SrSi6N8 (010) on top of 6H SiC (10-10) / ML-r²SCAN+rVV10 with HSE06 band edges / ΔEv (SrSi6N8 relative to SiC) -0.62 eV
Zn deposited on HfO2, with 7 interfacial O atoms per nm² / ML-DFT (r2SCAN) (remark: a learned potential made the glass; this method failed a lab check) / Φm,eff 4.36 eV